formula & symmetry & case & method & remark & result \\
\hline
GaSiSe & P63mc & Se on Si's site & ML-DD-RSH-CAM & further charges may be stable & E(1+/0) - E$_{VBM}$ 0.76 eV \\
Pd$_2$Si (10−11) (Fe2P structure) with a Bi (0001) overlayer & - & - & ML-r2SCAN+rVV10 & this method failed a lab check & separation work 1.13 J m-2 \\
Al$_4$Au$_8$Sr & Im-3m, No. 229 & - & ML-r2SCAN & - & elastic shear modulus 31.0 GPa \\
monoclinic HfZrO$_4$ (001) [ferroelectric hafnia (100)] on orthorhombic Sr$_2$SnS$_4$ (100) & - & - & ML-r2SCAN+rVV10 with HSE06 band edges & - & valence band offset (HfZrO$_4$ relative to Sr$_2$SnS$_4$) -1.74 eV \\
CsLi2AcSb2 & P-3m1 & - & ML-r2SCAN+rVV10 & - & electron effective mass 0.55 m_e \\
FeLiSb$_2$O$_7$ & Pnna, No. 52 & (010) surface plane, from the bulk band edges & ML-HSE06 & - & ionization potential 8.60 eV \\
In$_{0.125}$Al$_{0.875}$As$_{0.25}$Sb$_{0.75}$/Ga$_{0.75}$In$_{0.25}$Sb heterojunction, pseudomorphic on In$_{0.375}$Ga$_{0.625}$As(001) & - & - & ML-HSE06+SOC & this method failed a lab check & conduction band offset (In$_{0.25}$Ga$_{0.75}$Sb relative to In$_{0.125}$Al$_{0.875}$As$_{0.25}$Sb$_{0.75}$) -0.10 eV \\
P63/mmc PdTe(10-10) on Fd-3m Si(100), fit 3 & - & - & ML-r2SCAN+rVV10 & this method failed a lab check & ideal work of separation (W$_{sep}$) 1.80 J m-2 \\
Y2O2S & P-3m1 & Zr on Y's site & ML-HSE06 & further charges may be stable & acceptor ionization energy (0/1-) 3.96 eV \\
KTa0.75Nb0.25O3/Ba0.5Sr0.5GeO3 on Na0.5Ag0.5NbO3(001) & - & - & an ML model of a dielectric-dependent hybrid+SOC & this method failed a lab check & valence band offset (KTa$_{0.75}$Nb$_{0.25}$O$_3$ relative to Ba$_{0.5}$Sr$_{0.5}$GeO$_3$) -0.53 eV \\
Au$_2$SiO$_3$ & Cmcm, No. 63 & temperature: 300 & ML-r2SCAN & - & isotope-pure κ$_{ph}$ at room temperature, averaged over directions (BTE, r2SCAN) 3.4 W m-1 K-1 \\
BL MnI$_2$ & - & - & ML-r2SCAN+rVV10 & this method failed a lab check & work of adhesion (W$_{ad}$) 0.198 J m-2 \\